Estimated by a model fitted to DFT

| crystal | functional | remark | work of separation [J/m²] |
|---|---|---|---|
| Im-3m Mo(100) on Fm-3m Rb2TeCl6(110) | ML-predicted r2SCAN+rVV10 | this method failed a lab check: work of separation | 2.29 |